A fitted model's guesses

Os(0001) contact to PbI2 monolayer | ML-r2SCAN+rVV10 | work per unit area to rigidly separate the interface 0.6 J/m^2
Td-WTe2 contact to MoSi2N4 monolayer | ML-r2SCAN+rVV10 | work per unit area to rigidly separate the interface 0.3 J/m^2
Sb(0001) contact to MoS2 monolayer | ML-r2SCAN+rVV10 | work per unit area to rigidly separate the interface 0.3 J/m^2
TiN(100) contact to MoSSe monolayer (Se side down) | ML-r2SCAN+rVV10 | work per unit area to rigidly separate the interface 0.6 J/m^2
monolayer ZrS2 on Rh(111) | ML-r2SCAN+rVV10 | work per unit area to rigidly separate the interface 1.9 J/m^2
ZrC(100) contact to SnS2 monolayer | ML-r2SCAN+rVV10 | work per unit area to rigidly separate the interface 0.9 J/m^2
monolayer ZrNCl on W(111) | ML-r2SCAN+rVV10 | work per unit area to rigidly separate the interface 0.8 J/m^2
NiSi2(110) contact to GeS monolayer | ML-r2SCAN+rVV10 | work per unit area to rigidly separate the interface 0.6 J/m^2
IrTe2 contact to HfS2 monolayer | ML-r2SCAN+rVV10 | work per unit area to rigidly separate the interface 0.3 J/m^2
monolayer MoSSe (S side down) on Sb(0001) | ML-r2SCAN+rVV10 | work per unit area to rigidly separate the interface 0.3 J/m^2
1T-TaSe2 contact to SnS2 monolayer | ML-r2SCAN+rVV10 | work per unit area to rigidly separate the interface 0.2 J/m^2
Ir(110) contact to antimonene monolayer | ML-r2SCAN+rVV10 | work per unit area to rigidly separate the interface 3.7 J/m^2
Co(0001) contact to antimonene monolayer | ML-r2SCAN+rVV10 | work per unit area to rigidly separate the interface 1.5 J/m^2
monolayer WSi2N4 on RuO2(110) | ML-r2SCAN+rVV10 | work per unit area to rigidly separate the interface 0.4 J/m^2
Pb(111) contact to SnS monolayer | ML-r2SCAN+rVV10 | work per unit area to rigidly separate the interface 0.5 J/m^2
TiN(110) contact to BiOCl monolayer | ML-r2SCAN+rVV10 | work per unit area to rigidly separate the interface 1.5 J/m^2
PdTe2 contact to MoSi2N4 monolayer | ML-r2SCAN+rVV10 | work per unit area to rigidly separate the interface 0.3 J/m^2
Cu(110) contact to α-In2Se3 monolayer (tetrahedral In down) | ML-r2SCAN+rVV10 | work per unit area to rigidly separate the interface 0.9 J/m^2
Mg(0001) contact to MoS2 monolayer | ML-r2SCAN+rVV10 | work per unit area to rigidly separate the interface 0.6 J/m^2
Sb(01-12) contact to Bi2Se3 monolayer | ML-r2SCAN+rVV10 | work per unit area to rigidly separate the interface 0.3 J/m^2
Mg(0001) contact to HfSe2 monolayer | ML-r2SCAN+rVV10 | work per unit area to rigidly separate the interface 0.6 J/m^2
In(001) contact to PtSe2 monolayer | ML-r2SCAN+rVV10 | work per unit area to rigidly separate the interface 0.5 J/m^2
Al(110) contact to WSSe monolayer (S side down) | ML-r2SCAN+rVV10 | work per unit area to rigidly separate the interface 0.6 J/m^2
monolayer HfS2 on Pt3Sn(111) | ML-r2SCAN+rVV10 | work per unit area to rigidly separate the interface 0.8 J/m^2